Output of a DFT surrogate (not calculations):

[ML-r²SCAN] glassy Si–As–Se (19 at.% Si, 8 at.% As and 73 at.% Se) (remark: a learned potential made the glass): total dielectric constant (electronic + ionic) = 6.85
[ML-r²SCAN] glassy TiGeBiOx (Ti:Ge:Bi = 61:28:11) (remark: a learned potential made the glass): total dielectric constant (electronic + ionic) = 20.1
[ML-r²SCAN] amorphous Ge41Sb28S31 (remark: a learned potential made the glass): total dielectric constant (electronic + ionic) = 25.7
[ML-r²SCAN] amorphous Nb52Hf29Mg19 oxide (remark: a learned potential made the glass): total dielectric constant (electronic + ionic) = 19.6
[ML-r²SCAN] amorphous Hf71Zr21Ni8 oxide (remark: a learned potential made the glass): total dielectric constant (electronic + ionic) = 20.2
[ML-r²SCAN] amorphous Ge47In42La6Sn5 oxide (remark: a learned potential made the glass): total dielectric constant (electronic + ionic) = 12.7
[ML-r²SCAN] glassy GaZrOx (Ga:Zr = 89:11) (remark: a learned potential made the glass): total dielectric constant (electronic + ionic) = 12.4
[ML-r²SCAN] glassy TiGeTaOx (Ti:Ge:Ta = 49:40:11) (remark: a learned potential made the glass): total dielectric constant (electronic + ionic) = 14.5